1. LiC₂S₃ (space group Pnma): ML-DFT-HSE06 estimated energy gap 2.04 eV
2. Tl₂SrTe₂ (space group R-3m): ML-DFT-HSE06 estimated energy gap 1.50 eV
3. Eu₅O₄(SO₃)₂Br₃ (space group P2₁/c): ML-DFT-HSE06 estimated energy gap 1.42 eV
4. ordered CdAs₁.₅P₀.₅ (space group Pc): ML-DFT-HSE06 estimated energy gap 1.32 eV
5. V₃Fe₃Cu₂B₆O₂₂ (space group Cm): ML-DFT-HSE06 estimated energy gap 1.60 eV
6. KCdReSiP₂ (space group Ama2): ML-DD-RSH-CAM with spin-orbit coupling estimated energy gap 0.51 eV
7. Al₂BiO₂ (space group P2₁/c): ML-HSE06 with spin-orbit coupling estimated energy gap 0.00 eV
8. Cs₃TeO₄F (space group P-43m): ML-DFT-HSE06 estimated energy gap 5.00 eV
9. Pt2B7 (space group Pbam): ML-DFT-HSE06 estimated energy gap 0.00 eV
10. NaBaGa₃N₄ (space group P-1): ML-DFT-HSE06 estimated energy gap 2.70 eV
11. RbAgB₂I₈ (space group P6₃/mmc): ML-DFT-HSE06 estimated energy gap 3.19 eV
12. Na₄B₂O₅ (space group C2/c): ML-DFT-HSE06 estimated energy gap 5.37 eV